# Neural-network predictions for materials that may not exist

When ZnTe(001) covered by ZrBi is calculated with ML-r2SCAN with HSE06 band edges (remark: this method failed a lab check), the n-type Schottky barrier height is 1.03 eV.
When Cu2CaSr (R3m) is calculated with ML-DFT-r2SCAN (remark: without LO-TO splitting), the maximum zone-center phonon frequency (no LO-TO splitting) is 201 cm-1.
When the Be7SiN6 (100) surface (P42/nnm) is calculated with ML-DFT-r2SCAN, the ionization potential is 4.96 eV.
We ran ML-DFT-r2SCAN on LiAlZn3TeP2O13 (Pna21) and found that its predicted energy band gap is 3.85 eV.
We ran ML-DFT-r2SCAN on Sn5Re4Co8 (P63cm) and found that its ΔEf is 0.17 eV per atom.
When ML WSSe (Se side down) supported on Pd(100) is calculated with ML-r2SCAN+rVV10, the unrelaxed work of separation W_sep is 1.32 J/m2.
When interstitial O in BaGeO3 (C2/c) (in the growth that favours it most) is calculated with ML-r2SCAN with HSE06 band edges (remark: further charges may be stable), the ΔHf (EF = E_VBM + Eg/2) is 2.23 eV.
We ran ML-r2SCAN+rVV10 on P-3m1 Mg3Nb6O11(0001) deposited on I4/mcm BaTe2(101) (remark: this method failed a lab check) and found that its ideal work of separation is 1.43 J/m2.
When a dilute Fe impurity in bcc Cr is calculated with ML-DFT-r2SCAN, the solution energy E_sol (elemental solute reference) is 0.59 eV.
We ran ML-DFT-HSE06 on Sr2CsBr5 (I4/mmm) and found that its predicted energy band gap is 5.35 eV.
When the (01-11) surface of Pd2Ge3 (P-3m1) is calculated with an ML model of the study of adsorption in HSE06+D4 (starting from r2SCAN's structures), the adsorption energy E_ads of CO calculated using HSE06 with the D4 dispersion correction is -0.59 eV.
We ran ML-r2SCAN+rVV10 with HSE06 band edges on the P-4m2 HgCdTe2(100) [zincblende (110)]/P4mm BaTiO3(100) interface, fit 3 and found that its hole barrier from HgCdTe2 into BaTiO3 is 2.66 eV.
When O-terminated diamond(111) covered by ScSi is calculated with ML-DFT-r2SCAN, the interface energy E_int is -6.19 J/m2.
When melt-quenched amorphous Ge0.73Si0.27 is calculated with ML-r2SCAN with HSE06's shift (remark: a learned potential made the glass; this method failed a lab check), the predicted Tauc bandgap Eg is 0.77 eV.
We ran ML-r2SCAN+U on the MoMn2F7 (111) surface (C2) and found that its ionization potential is 6.31 eV.
We ran ML-DFT-PBEsol on SnInLi (C2/m) and found that its ΔEf is -0.18 eV per atom.
We ran ML-DFT-r2SCAN on a dilute Au impurity in face-centered cubic Pd and found that its solution energy E_sol (elemental solute reference) is -0.13 eV.
When the Pd6CoZr (103) surface (P4/mmm) is calculated with ML-DFT-r2SCAN, the r2SCAN-calculated adsorption energy E_ads for CO is -1.82 eV.
When amorphous HfSiO4 with a La3Sr metal gate is calculated with ML-DFT-r2SCAN (remark: a learned potential made the glass), the unrelaxed work of separation is 2.74 J/m2.
We ran ML-r2SCAN and r2SCAN+rVV10 on Bi2CuS3 (P-1) and found that its εs is 38.6.
When RhSrKCl6 (P-31c) is calculated with ML-r2SCAN+rVV10, the ΔEf is -1.85 eV per atom.
We ran an ML model of a dielectric-dependent hybrid+SOC on the junction between β-In0.5Ga1.5O3 and β-Al0.75Ga1.25O3, strained to β-Al0.25Ga1.75O3 (−201) (remark: this method failed a lab check) and found that its hole barrier from β-In0.5Ga1.5O3 into β-Al0.75Ga1.25O3 is 0.43 eV.
We ran ML-DFT-r2SCAN on MgHf2O5 (Cmcm) and found that its mean linear CTE at 300 K is 5.1 ×10⁻⁶ K⁻¹.
We ran ML-DFT-HSE06 on melt-quenched amorphous Ga0.22Ge0.43As0.19Sb0.16 (remark: a learned potential made the glass) and found that its predicted band gap excluding tail states is 1.57 eV.
When Pt2Ca5Ge (I4/mcm) is calculated with ML-DFT-r2SCAN, the ΔEf is -0.81 eV per atom.
We ran ML-r2SCAN+rVV10 on Zn3RhAs3 (R-3) and found that its bulk modulus B0 is 87 GPa.
We ran ML-r2SCAN+rVV10 on Fm-3m Pd(100) on R32 Ni3Se2(01-12) (remark: this method failed a lab check) and found that its ideal work of separation is 2.51 J/m2.
When the Ta6Zr3N8 (11-22) surface (P-31m) is calculated with ML-RPBE, the RPBE-calculated oxygen adsorption energy ΔE_O* is -2.00 eV.
When Cr2TiCN2 (P4mm) is calculated with ML-DFT-r2SCAN, the intraband plasma frequency is 2.74 eV.
We ran ML-DFT-r2SCAN on VMgNiO4 (Cmcm) and found that its mean linear CTE at 300 K is 7.8 ×10⁻⁶ K⁻¹.
We ran ML-DFT-r2SCAN on KCeCO7P (P21) and found that its electronic dielectric permittivity εel (r2SCAN meta-GGA) is 3.38.
When C6H4Br2 (P21/c) is calculated with ML-r2SCAN+rVV10, the average electron effective mass is 2.74 m_e.